Calculated results with some random noise added

Calculations on a Ca atom occupying a Hf lattice site next to a Nb atom occupying a Hf lattice site in monoclinic HfO2 with approximate HSE06 hybrid DFT yield an E_b (Ca(Hf)²⁻ + Nb(Hf)⁰ → (Ca(Hf)-Nb(Hf))²⁻, positive means attraction) of -0.3 eV.

With approximate HSE06 hybrid DFT, we obtain for a C atom occupying an O lattice site next to a La atom occupying an Al lattice site in corundum (Al2O3) (remark: C_O–La_Al(+4) may not be converged; the host may rearrange around C_O–La_Al(+4); C_O(+4) may not be converged) an E_b (C(O)⁴⁺ + La(Al)⁰ → (C(O)-La(Al))⁴⁺, positive means attraction) of 2.06 eV.

Calculations on a Ca atom occupying a Ga lattice site next to a F atom occupying a N lattice site in wurtzite GaN with approximate HSE06 hybrid DFT yield an E_b (Ca(Ga)⁻ + F(N)⁰ → (Ca(Ga)-F(N))⁻, positive means attraction) of 1.03 eV.

With approximate HSE06 hybrid DFT, we obtain for As on Si's site next to Zn on Si's site in diamond cubic Si [Fd-3m] an E_b (As(Si)⁺ + Zn(Si)⁰ → (As(Si)-Zn(Si))⁺, positive means attraction) of 0.39 eV.